Crystal & Space group & Case & Theory & Result \\
\hline
Ta2W3Nb2 & No. 139 & - & ML-r2SCAN & energy of formation -0.06 eV/atom \\
La2O2(CN2) & P63/mmc & (0001) surface & ML-r2SCAN & surface energy 0.77 J/m2 \\
Sr3Si6O9N4 & No. 143 & - & ML-HSE06 & electronic permittivity 2.91 \\
AgCa2SbSe4 & No. 42 & - & ML-r2SCAN & predicted band gap 0.65 eV \\